26.6Y2O3·40.5BaO·32.9SiO2 glass by ML-DFT-r2SCAN (remark: a learned potential made the glass) -> formation energy -3.38 eV/atom
As5Sb42S53 glass by ML-r2SCAN+D3 (remark: a learned potential made the glass) -> formation energy -0.17 eV/atom